ML-r2SCAN+rVV10 with HSE06 band edges predicts that Bi$_2$MgO$_6$(110) with an InP(111)B overlayer has a valence offset (film less substrate) of 1.39 eV.
ML-r2SCAN+rVV10 with HSE06 band edges gives SiC(110) [F$\bar{4}$3m] with a Sr$_3$SiO$_5$(110) overlayer a valence offset (film less substrate) of -0.63 eV.
ML-r2SCAN+rVV10 with HSE06 band edges gives P63/mmc BN(0001) on I4/mcm BaTe2(101) a valence offset (film less substrate) of -2.55 eV.
ML-r2SCAN+rVV10 with HSE06 band edges gives Ia-3 Sc2O3(100) on Amm2 La4O4Se3(110) a valence offset (film less substrate) of -2.07 eV.
ML-r2SCAN+rVV10 with HSE06 band edges gives P42/mnm Bi2MgO6(100) on Pmc21 AlInN2(100) [wurtzite (11-20)] a valence offset (film less substrate) of -1.00 eV.
ML-r2SCAN+rVV10 with HSE06 band edges gives RbHoSe$_2$(0001) with a BaS(100) overlayer (remark: 4f levels left out) a valence offset (film less substrate) of -2.64 eV.
ML-r2SCAN+rVV10 with HSE06 band edges predicts that tetragonal ZrO$_2$(101) with a MgO$_2$H$_2$(0001) overlayer, lattice match 2 has a valence offset (film less substrate) of 1.51 eV.
ML-r2SCAN+rVV10 with HSE06 band edges gives R-3c Al6Ge5(10-11) on Fd-3m Si(100) a valence offset (film less substrate) of 0.34 eV.
ML-r2SCAN+rVV10 with HSE06 band edges gives orthorhombic BaTiO$_3$(100) with a NaI(110) overlayer a valence offset (film less substrate) of 1.95 eV.
ML-r2SCAN+rVV10 with HSE06 band edges predicts that PbCl$_2$(001) with a La$_2$Si$_2$O$_7$(011) overlayer has a valence offset (film less substrate) of 0.11 eV.
ML-r2SCAN+rVV10 with HSE06 band edges gives hexagonal MoS$_2$(0001) with a BiF$_3$(100) overlayer a valence offset (film less substrate) of -3.31 eV.
ML-r2SCAN+rVV10 with HSE06 band edges gives Mg$_4$Nb$_2$O$_9$(0001) with a ferroelectric orthorhombic HfO$_2$(110) overlayer a valence offset (film less substrate) of 0.55 eV.
ML-r2SCAN+rVV10 with HSE06 band edges predicts that Imma MgB7(001) on Cm AlGa3N4(010) [wurtzite (11-20)] has a valence offset (film less substrate) of 1.24 eV.
ML-r2SCAN+rVV10 with HSE06 band edges gives hexagonal CdSe(0001)A with a CaF$_2$(110) overlayer a valence offset (film less substrate) of -4.12 eV.
ML-r2SCAN+rVV10 with HSE06 band edges gives HgCdTe$_2$(001) [zincblende (100)] with a Sr$_2$TiO$_4$(001) overlayer a valence offset (film less substrate) of -1.36 eV.
ML-r2SCAN+rVV10 with HSE06 band edges predicts that ZnTe(110) with a CsICl$_2$(12$\bar{3}$2) overlayer has a valence offset (film less substrate) of -1.84 eV.
ML-r2SCAN+rVV10 with HSE06 band edges gives tetragonal HfO$_2$(001) with a SnS(100) overlayer a valence offset (film less substrate) of 4.11 eV.
ML-r2SCAN+rVV10 with HSE06 band edges predicts that TiS$_3$(001) with a hexagonal MoS$_2$(0001) overlayer has a valence offset (film less substrate) of 0.14 eV.
ML-r2SCAN+rVV10 with HSE06 band edges predicts that P21/m TiS3(001) on P3221 SiO2(10-11), fit 3 has a valence offset (film less substrate) of 3.51 eV.
ML-r2SCAN+rVV10 with HSE06 band edges predicts that SnO$_2$(100) with a Ga$_2$AsP(100) [zincblende (110)] overlayer has a valence offset (film less substrate) of 3.03 eV.
ML-r2SCAN+rVV10 with HSE06 band edges predicts that orthorhombic BaTiO$_3$(100) with a Zn$_3$Mo$_2$O$_9$(001) overlayer has a valence offset (film less substrate) of 0.00 eV.
ML-r2SCAN+rVV10 with HSE06 band edges gives BaS(100) with a MgCl$_2$(0001) overlayer a valence offset (film less substrate) of -4.17 eV.
ML-r2SCAN+rVV10 with HSE06 band edges predicts that tetragonal HfO$_2$(100) with a Li$_2$S(110) overlayer has a valence offset (film less substrate) of 1.74 eV.
ML-r2SCAN+rVV10 with HSE06 band edges predicts that ZnO(10$\bar{1}$0) with a BaF$_2$(111) overlayer has a valence offset (film less substrate) of -3.05 eV.
ML-r2SCAN+rVV10 with HSE06 band edges predicts that P2/c InNbO4(110) on Cmce P(010) has a valence offset (film less substrate) of -3.44 eV.
ML-r2SCAN+rVV10 with HSE06 band edges gives Fm-3m RbI(110) on I41/a AgTcO4(112) a valence offset (film less substrate) of 0.76 eV.
ML-r2SCAN+rVV10 with HSE06 band edges gives F-43m CuCl(110) on P4mm PbTiO3(100) a valence offset (film less substrate) of 1.07 eV.
ML-r2SCAN+rVV10 with HSE06 band edges gives Ca$_3$Ti$_2$O$_7$(100) with a Sc$_2$Te$_3$(001) overlayer a valence offset (film less substrate) of 3.21 eV.
ML-r2SCAN+rVV10 with HSE06 band edges predicts that BaAl$_2$O$_4$(0001) with a KZnF$_3$(100) overlayer has a valence offset (film less substrate) of -1.10 eV.
ML-r2SCAN+rVV10 with HSE06 band edges predicts that InAs(111)A with an AgScO$_2$(0001) overlayer has a valence offset (film less substrate) of -1.12 eV.
ML-r2SCAN+rVV10 with HSE06 band edges gives La$_2$Hf$_2$O$_7$(110) with a BiOCl(001) overlayer a valence offset (film less substrate) of -1.65 eV.
ML-r2SCAN+rVV10 with HSE06 band edges predicts that Lu$_2$Si$_2$O$_7$(110) with an AlGa$_3$N$_4$(010) [wurtzite (11-20)] overlayer has a valence offset (film less substrate) of 1.96 eV.